intermetallic YMg$_{2}$Rh (Pnma) by ML-r2SCAN => estimated E$_{gap}$ 0.00 eV
thallium gallium selenide (Tl$_{3}$GaSe$_{3}$) (P2$_{1}$/m), selenium self-interstitial (Se$_{\mathrm{i}}$), under the most favorable growth conditions for the defect by ML-r2SCAN+rVV10 with HSE06 band edges (remark: further charges may be stable) => E$_{form}$ (E$_{F}$ at midgap) 0.82 eV
NaLaPo$_{2}$ (R$\bar{3}$m) by ML-HSE06 => estimated E$_{gap}$ 1.76 eV
intermetallic LaCuZn$_{2}$ (Cmcm), (131) surface plane by ML-RPBE => RPBE-calculated adsorption energy E$_{ads}$ for OH -1.48 eV
LiSrCuSiSe4 (P-1) by ML-r2SCAN => high-frequency dielectric constant ε$_{∞}$ (r2SCAN) 5.85
BaYGe$_{4}$N$_{7}$ (P6$_{3}$mc) by ML-r2SCAN => static ε$_{r}$ 15.2
K2P3 (Fddd), (011) surface by ML-r2SCAN => surface energy 0.21 J m-2
Cu (copper) (Im$\bar{3}$m), isolated Si solute atom by ML-r2SCAN => solution energy referenced to the solute's elemental chemical potential -0.16 eV
Sc$_{2}$(HPO$_{3}$)$_{3}$ (Cmm2) by ML-HSE06 with spin-orbit coupling => estimated E$_{gap}$ 6.73 eV
amorphous Ga$_{62}$Se$_{23}$Ba$_{15}$ by ML-r2SCAN+rVV10 (remark: a learned potential made the glass) => mass density 5.18 g/cm³
3C-metallic silver, isolated Zn solute atom by ML-r2SCAN => solution energy referenced to the solute's elemental chemical potential -0.06 eV
Ba2CaAl2N4 (P-1) by ML-r2SCAN => estimated E$_{gap}$ 1.98 eV